# Approximate values from a learned model for possibly hypothetical materials (not simulated directly)

MgWO4(010) covered by Sn(100); ML-r2SCAN+rVV10 (remark: this method failed a lab check); interfacial cleavage energy 0.4 J m-2
Ir(111) on CaWO4(001) (scheelite structure); ML-r2SCAN+rVV10 (remark: this method failed a lab check); interfacial cleavage energy 0.7 J m-2
Ir(001) on NaTaO3(010) (orthorhombic perovskite structure); ML-r2SCAN+rVV10 (remark: this method failed a lab check); interfacial cleavage energy 0.8 J m-2
B-ended ZrB2(0001) covered by Bi(0001); ML-r2SCAN+rVV10 (remark: this method failed a lab check); interfacial cleavage energy 1.6 J m-2